Machine-learning estimates, not calculations

| Crystal | Case | Method | Complex binding energy for total charge 0 [eV] |
|---|---|---|---|
| monoclinic HfO2 | Ca on the Hf site paired with Ca on the Hf site | estimated HSE06 | 0.58 |